Estimates for ideal, clean interfaces

Task: estimate the estimated r²SCAN+rVV10 result for Pnma Ni2Si(100) on Im-3m W(100).
Answer: work of separation per unit area 5.6 J/m^2